Machine-learning estimates, not calculations

Cu2O, diffusing Mo interstitials, q = +1, cuprite
functional: ML-r2SCAN
hopping barrier for long-range diffusion: 0.73 eV

α-quartz SiO2 [P3221], nearest-neighbor pair of a Li_i interstitial and a chromium atom at an interstitial site
functional: surrogate HSE06
pair binding energy for a Fermi level at the conduction band's bottom: 0.65 eV